Here, Hf₃Si₀.₅Ge₀.₅C₂ has an ML-estimated Young modulus of 280 GPa.